These calculated values have been blurred a little, so none is exact.

As for the IrSi/AlGaAs2(110) interface (remark: this method failed a lab check: a barrier's change between two contacts on one III–V crystal; this method failed a lab check: a barrier's change between two nitrides or other such compounds on Si or Ge), the hole barrier with approximate r2SCAN with HSE06 band edges comes out at about 0.8 eV.
For Ti_i diffusion in bulk 2H-MoS2 (P6_3/mmc, +2 charge state, unpaired electrons: 2) (remark: r2SCAN's barrier changed by -0.16 eV from the smaller supercell to the larger, so it may not be converged in the cell's size), the approximate DFT-r2SCAN migration barrier (within the (0 0 1) plane) is 1.11 eV.
Note on Sn in place of Ge or Si at the interface of Ge on Si0.25Ge0.75(001) (0.79×10¹⁴ per cm²) (remark: the alloy is an ordered stand-in): shift of the band offsets (Ge less Si0.25Ge0.75) with approximate DFT-r2SCAN is about -0.02 eV.
At the approximate HSE06+SOC level, the electron barrier from the first layer into the second for Ge0.96875Sn0.03125/GaAs on a (110) GaAs substrate (remark: this method failed a lab check: barrier for electrons) is about 0.0 eV.
For the Ag–vacancy complex (Ag_Cd–V_Te) in zinc-blende CdTe (F-43m), the metastable transition level above valence band (0/-1) at the approximate DFT-HSE06 level of theory is 1.05 eV.
Our approximate DFT-HSE06 estimate of the binding energy (positive if they attract) (between neutral defects) for the Cl–vacancy complex (Cl_S–V_S) in molybdenite (MoS2) (P6_3/mmc) is about 0.9 eV.
Within approximate DFT-r2SCAN, the metastable transition level above valence band (0/-1) for As on Si's site next to C on Si's site in alpha-quartz SiO2 (P3221) (remark: the host may rearrange around As_Si–C_Si(-1)) comes to about 2.8 eV.
Q: What is the approximate DFT-HSE06 metastable transition level below conduction band (+1/0) for O on N's site in Si2N2O (Cmc21)? A: about 2.0 eV.
The valence offset (film less substrate) obtained with approximate r2SCAN+rVV10 with HSE06 band edges for a tetragonal BaTe2(112)/tetragonal HgCdTe2(001) [zincblende (100)] stack is about 0.83 eV.
System: Si on Al's site next to Si on Al's site in wurtzite AlN (P63mc); functional: approximate DFT-HSE06; binding energy (positive if they attract) (Si_Al(-1) + Si_Al(+1) → Si_Al–Si_Al(0)): 0.69 eV.
In this work, the migration barrier (within the (0 0 1) plane) for P migration by the interstitial mechanism in BeO (P63mc, wurtzite, charge +5) (remark: In r2SCAN another form that isn't compact lies up to 0.1 eV below the one that the barrier counts from) at the approximate DFT-HSE06 level is 3.5 eV.
Method: approximate DFT-r2SCAN; property: vacancy formation energy; structure: V_W-mediated Ru_W diffusion in bcc W (Im-3m); value: 3.19 eV.
